Predictions of a model fitted to DFT for possibly hypothetical materials (not first-principles results)

| formula | symmetry | case | theory | remark | result |
|---|---|---|---|---|---|
| Ca₆Se₅O | C2/m | - | ML-r2SCAN+rVV10 | - | estimated band gap 2.56 eV |
| Lu₃Fe on top of a-HfO₂, with 4.5 interfacial O atoms per nm² | - | - | ML-DFT-r2SCAN | a learned potential made the glass | unrelaxed work of separation 3.93 J/m² |
| Ag2ZrBr6 | R-3 | - | ML-r2SCAN+rVV10 | - | hole mass 2.13 m_e |
| LaGdN2 | P31c | - | ML-DFT-HSE06 | - | estimated band gap 1.19 eV |
| interface between TaIr and GaAs(110) | - | - | ML-r2SCAN with HSE06 band edges | this method failed a lab check | electron barrier 0.50 eV |
| BeNb₃Zn₂F₁₈ | P6₃mc | - | ML-DFT-r2SCAN | without LO-TO splitting | highest zone-center phonon frequency 818 cm⁻¹ |
| In0.0625Al0.875Ga0.0625As/In0.3125Ga0.6875P on Al0.9375Ga0.0625As(001) | - | - | ML-HSE06 + spin-orbit coupling | this method failed a lab check | hole barrier from the first layer into the second -0.07 eV |
| Y₂O₂(CN₂) | P-3m1 | (N_O + O_N) defect complex, charge: 0 | ML-DFT-r2SCAN | - | energy to exchange two nearby atoms 3.15 eV |
| ordered Cs₁.₅Rb₀.₅PbGe | C2 | temperature: 300 | ML-r2SCAN+rVV10 | - | mean lattice thermal conductivity with one isotope of each element at 300 K by the Boltzmann equation in r2SCAN 0.240 W/(m K) |
| ZrAsP | P4/nmm | - | ML-DFT-r2SCAN | - | bulk modulus 121 GPa |
| R3m NiS(10-11) on Pbcn AlTaO4(010) | - | - | ML-r2SCAN+rVV10 with HSE06 band edges | this method failed a lab check | electron barrier 2.39 eV |
| Cu₂CdSiTe₄ | I-42m | Ra incorporated on the Cd sublattice | ML-r2SCAN+rVV10 with HSE06 band edges | further charges may be stable | transition level above valence band (+1/0) 0.01 eV |
| MgNbBO₄ | C2/c | - | ML-r2SCAN+U | - | mean electron effective mass 2.76 electron masses |
| Ta₂AlC(0001) on a Si₂N₂O(100) substrate | - | - | ML-r2SCAN+rVV10 with HSE06 band edges | this method failed a lab check | electron barrier 3.60 eV |
| BaNiCo₃O₈ | R-3m | - | ML-DFT-r2SCAN | - | formation energy -1.46 eV per atom |
| ZnMoN₂ | P6₃mc | (10-12) facet | ML-r2SCAN+rVV10 | - | surface energy 2.54 J/m² |
| interface of AlP₁₋ₓSbₓ (x = 0.3125) with InₓGa₁₋ₓP (x = 0.5625), (001) orientation, at the in-plane lattice constant of InP | - | - | ML-HSE06 + spin-orbit coupling | this method failed a lab check | electron barrier from the first layer into the second 0.01 eV |
| Cs₂MnP₄O₁₂ | P2₁/c | - | ML-DFT-HSE06 | - | estimated band gap 5.56 eV |
| Sc₇InRh₈O₂₄ | P-4n2 | - | ML-DFT-r2SCAN | - | shear modulus 76 GPa |
| Zn₅InGaO₈ | P2₁/m | - | ML-PBE0 | without LO-TO splitting | highest zone-center phonon frequency 648 cm⁻¹ |
| Mg₁₄CdBeO₁₆ | P4/mmm | - | ML-DFT-r2SCAN | - | electronic permittivity by r2SCAN 3.14 |
| Ge3N4 | P31c | In on Ge's site | ML-DFT-HSE06 | further charges may be stable | transition level above valence band (0/-1) 0.81 eV |
| NaAgSe2 | C2/m | (001) surface | ML-DFT-r2SCAN | - | work function 3.90 eV |
| Ba4Li2V5Sb3O25 | Pmm2 | - | ML-DFT-HSE06 | - | estimated band gap 4.44 eV |